Calculated results with some random noise added

approximate HSE06 gives the Ba_Hf-V_O complex in monoclinic HfO2 (remark: at or just beyond a band edge in HSE06) a thermodynamic -3/-4 level above the valence band of 6.47 eV.